Machine-learning estimates for real and hypothetical materials (not first-principles results)

Crystal & Space group & Theory & Result \\
\hline
monoclinic Cs2Ag2PtTe3 & No. 11 & ML-r²SCAN & bulk modulus B 25 GPa \\
hexagonal Y3CuIn5 & No. 189 & ML-r²SCAN & bulk resistivity × electron mean free path 24.2 ×10⁻¹⁶ Ω m² \\
monoclinic Mg6CdSn5 & No. 10 & ML-r²SCAN & single-crystal elastic constant C66 13.4 GPa \\
tetragonal Ca2Ru3AsSi4 & No. 115 & ML-r²SCAN & lowest bulk plasmon energy 18.3 eV \\
orthorhombic Sb4TeP12Se20O3 & No. 33 & ML-r2SCAN + SOC & valence-band spin-splitting coefficient α 0.1605 eV Å \\
Fe2PtZn & P4/mmm & ML-r²SCAN & lowest bulk plasmon energy 16.8 eV \\
Ra2YCoO5 & P21/c & ML-HSE06 & reflectivity below the band gap 0.113 \\
orthorhombic LiZn2FeS4 & No. 26 & ML-r²SCAN & cohesive energy 3.53 eV per atom \\